Estimated by a model fitted to DFT

rutile SnO2 in P42/mnm, N on O's site next to interstitial Fe | surrogate HSE06 hybrid DFT (remark: shallow levels aren't counted) | trap level E_t − E_v (+3/+2) 0.74 eV
4H-SiC in P63mc, Au on C's site next to Sc on Si's site | ML-predicted HSE06 hybrid DFT | complex binding energy (Au_C (q = +2) + Sc_Si (q = 0) + h⁺ ⇌ (Au_C–Sc_Si) (q = +3), positive means attraction) 1.61 eV
Si, defect pair of a Sb substitutional and an O substitutional | estimated HSE06 hybrid DFT | complex binding energy (O_Si (q = 0) + Sb_Si (q = +1) ⇌ (O_Si–Sb_Si) (q = +1), positive means attraction) 1.21 eV
hexagonal La₂O₃, migration of the Ta_La–Vac_La pair, q = -1 | ML-predicted r2SCAN meta-GGA | migration barrier 1.93 eV
AlN, defect pair of Na at an interstitial site and a N vacancy defect | ML-predicted HSE06 hybrid DFT | complex binding energy (Vac_N (q = +1) + Naᵢ (q = +1) ⇌ (Vac_N–Naᵢ) (q = +2), positive means attraction) -0.15 eV
ZnGaInO₄ in P2/m, #10, defect pair of vanadium at an interstitial site and antisite Ga on the Zn sublattice, an ordered alloy | estimated HSE06 hybrid DFT | complex binding energy (neutral pair from neutral constituents, positive means attraction) 0.31 eV
C in Fd-3m, Mg on C's site next to Ti on C's site | ML-HSE06 hybrid DFT | complex binding energy (neutral pair from neutral constituents, positive means attraction) 4.54 eV
rutile GeO₂ in P4₂/mnm, #136, defect pair of a Zn-on-Ge substitution and a Li-on-Ge substitution | estimated HSE06 hybrid DFT (remark: shallow levels aren't counted) | acceptor ionization energy (0/-1) 1 eV
Si₂N₂O in Cmc2₁, #36, defect pair of a C-on-Si substitution and an As-on-Si substitution | ML-HSE06 hybrid DFT (remark: shallow levels aren't counted) | trap level E_t − E_v (-1/-3) 5.81 eV
zinc-blende AlAs in F-43m, Li on Al's site next to Ti on Al's site | ML-estimated HSE06 hybrid DFT (remark: shallow levels aren't counted) | acceptor ionization energy (0/-1) 0.39 eV
InP, defect pair of a W-on-In substitution and a Ga-on-P substitution | ML-HSE06 hybrid DFT (remark: shallow levels aren't counted) | trap depth E_c − E_t (+2/+1) 1.16 eV
monoclinic Ga₂O₃, defect pair of a Na-on-Ga substitution and a N-on-O substitution | ML-estimated HSE06 hybrid DFT | complex binding energy (N_O (q = +1) + Na_Ga (q = -1) ⇌ (N_O–Na_Ga) (q = 0), positive means attraction) 1.75 eV
monoclinic ZrO2 in P21/c, Ba on Zr's site next to Ga on Zr's site | ML-HSE06 hybrid DFT | complex binding energy (neutral pair from neutral constituents, positive means attraction) 1.72 eV
ferroelectric orthorhombic HfO₂, defect pair of a Hf vacancy defect and an Al-on-Hf substitution | estimated HSE06 hybrid DFT (remark: shallow levels aren't counted) | acceptor ionization energy (0/-1) 1.27 eV
low quartz (SiO₂), defect pair of an O vacancy defect and a Li-on-Si substitution | estimated HSE06 hybrid DFT | complex binding energy (Li_Si (q = -2) + Vac_O (q = 0) ⇌ (Li_Si–Vac_O) (q = -2), positive means attraction) 2.78 eV
sapphire (Al₂O₃), defect pair of F at an interstitial site and C at an interstitial site | surrogate HSE06 hybrid DFT (remark: shallow levels aren't counted) | trap depth E_c − E_t (-1/-3) 2.28 eV